Surrogate-model predictions

formula, symmetry, system, theory, result
diamond cubic Si, Fd-3m, O on Si's site next to Sn on Si's site, surrogate HSE06 hybrid DFT, binding energy (positive if they attract) (O_Si(0) + Sn_Si(0) → O_Si–Sn_Si(0)) 0.79 eV
polar orthorhombic hafnia, "Pca2_1, orthorhombic", "diffusion of Hf-site Y via Hf vacancies, -5 charge state", surrogate r2SCAN meta-GGA, migration barrier 2.88 eV
sapphire (aluminum oxide), -, P–C complex (PAl–CO), ML-predicted HSE06 hybrid DFT, binding energy (positive if they attract) (C_O(-1) + P_Al(+1) → C_O–P_Al(0)) 4.39 eV
Cu (copper), -, diffusion of Cu-site Li via Cu vacancies, ML-predicted r2SCAN meta-GGA, migration barrier 0.67 eV